Estimated by a model fitted to DFT

{"compound": "interface between cobalt(0001) and polar orthorhombic hafnia-structured zirconia(100)", "method": "ML-r2SCAN+rVV10", "remark": "this method failed a lab check: a work of adhesion's change between two substrates", "interface separation energy [J/m2]": 1.48}
{"compound": "Fm-3m ErAs(100) on Fm-3m GeTe(100)", "method": "ML-r2SCAN+rVV10", "remark": "this method failed a lab check: work of separation", "work of separation per unit area [J/m2]": 1.04}
{"compound": "Fm-3m La(110) on P6/mmm CoSn(20-21)", "method": "ML-r2SCAN+rVV10", "work of separation per unit area [J/m2]": 2.67}
{"compound": "dinickel germanide (100)/dysprosium chloride (001) junction", "method": "ML-r2SCAN+rVV10", "remark": "this method failed a lab check: work of separation", "work of separation per unit area [J/m2]": 0.56}